- orthorhombic Ge3 Ti2 [Fmmm, #69]: ML-DFT (r2SCAN) reflectivity at 633 nm 53 %